Calculated results with some random noise added

| Formula | Space group | Case | Theory | Result |
|---|---|---|---|---|
| AlN | - | defect pair of scandium incorporated on the aluminum sublattice and scandium incorporated on the aluminum sublattice | approximate DFT-HSE06 | binding energy of the complex (neutral pair from neutral constituents, energy cost of separating the pair) -0.01 eV |
| beta-Si<sub>3</sub>N<sub>4</sub> | P6<sub>3</sub>/m, no. 176 | defect pair of titanium incorporated on the silicon sublattice and a vacancy on the nitrogen sublattice | approximate DFT-HSE06 | binding energy of the complex ((Ti<sub>Si</sub>-V<sub>N</sub>)<sup>+3</sup> formed from Ti<sub>Si</sub><sup>0</sup> + V<sub>N</sub><sup>+3</sup>, energy cost of separating the pair) 0.68 eV |